Estimates, from a fitted model

Columns: ML-estimated atomic volume Ω [Å³]; ML-estimated bulk modulus [GPa]; ML-estimated melting temperature [kelvin]
Ga₂Sb₄S₁₃ 24.5 22.9 825
Tl₁.₆Na₀.₄BFeF₇ 15.23 34.6 754
ZrFeN5 12.52 101 1339
BSe₄Br₄F₃ 25.4 11.4 377
HgICl 34.1 13.3 518
CsCoC4O4 19.93 24.1 865
K3CS2O8 15.43 24.1 837
Ba₃Gd₄O₉ 17.41 104 2304
SrAs₃ (strontium triarsenide) 25.1 41.4 1198
MnBiClO2 17.16 63 1206
FeGe₃C₈Se₇O₅ 23.0 13.9 665
Nb3Au7 16.81 184 1610
KNd2IrO6 14.21 105 1737
NaCo₂H₃Se₂O₈ 11.42 48.4 818
Ag8AsS6 20.2 49.4 993
TmHSeO₅ 11.80 78 1063
H₉WN₃O₄ 9.18 18.8 456
Cs₅AsTe₄Se₁₂ 35.2 14.1 696
Dy₃OTl 21.7 90 1939
KDy(WO₄)₂ 13.19 111 1584
YTiNi₁₁ 12.44 173 1589
Li₂ZnSiS₄ 19.34 51 1265
TeH6Tc2SBr4 [P-1] 18.93 13.5 494
C₂FeH₅I₃S 19.46 11.6 526
TiBaMn 27.5 25.9 1031
KYP₄S₁₂ 24.8 18.6 889
TbAl₉Si₂ 17.70 83 1100
BaMgSnSe4 [Fdd2] 30.6 28.5 1229
CrAg₃F₉ 13.92 35.6 592
Na₄Y₂Zr₂SiSe₁₁ 25.7 33.8 1284
RbLi₂(OH)₃ 10.72 23.1 684
NaLi₂TiF₆ 11.50 50 1014